| Compound | Symmetry | System | Method | Remark | Result |
|---|---|---|---|---|---|
| Al8Cu6Sn5Se26 | I-4m2 | T = 300 K | ML-r2SCAN+rVV10 | - | frequency below which heat is carried (90%) 58.5 cm-1 |
| CsSbO3 | R-3 | - | ML-r2SCAN shifted to the HSE06 gap | - | onset of direct absorption at 10 per μm 5.45 eV |
| La3AlIn3GaO12 | P1 | - | ML-r2SCAN | - | volume 13.2 Å³/atom |
| La6GaZn5 | Immm | - | ML-r2SCAN | - | elastic constant (C12) 34 GPa |
| Pn-3m SiC2N4(111) on Pbca ZnAs(010) | - | - | ML-r2SCAN+rVV10 with HSE06 band edges | - | conduction offset (film less substrate) 2.26 eV |
| Al5AgMn4 | P4/mmm | - | ML-r2SCAN | - | resistivity times mean free path 16.5 ×10⁻¹⁶ Ω m² |
| AgY4Ir | C2/c | - | ML-r2SCAN | - | reflectance (633 nm) 52.0 % |
| Y2AgAu2 | P4/mbm | - | ML-r2SCAN | - | lowest plasma frequency 4.02 eV |
| FeP2 | Pnnm | at 300 K | ML-r2SCAN | - | frequency below which heat is carried (50%) 196 cm-1 |
| AlMo3 | Fmm2 | - | ML-r2SCAN | - | colour CIELAB (L*) 80.8 |
| RaNi4P2 | P-43m | - | ML-r2SCAN | - | plasmonic quality −ε1/ε2 at 633 nm 0.25 |
| Nb3Rh/AlN (000-1) interface | - | - | ML-r2SCAN with HSE06 band edges | this method failed a lab check | hole barrier 3.61 eV |
| Ba2SrWN4 | Fddd | T = 300 K | ML-r2SCAN | - | median free path (heat carriers) 2.23 nm |
| CePaO4 | I41/amd | - | ML-r2SCAN | - | distance to the next conduction band of its spin 0.04 eV |
| Pt8Ni2In | P3m1 | - | ML-r2SCAN | - | reflectance (450 nm) 61.5 % |
| Y6Mg5In | Cmmm | - | ML-r2SCAN | - | transverse sound speed 2.74 km/s |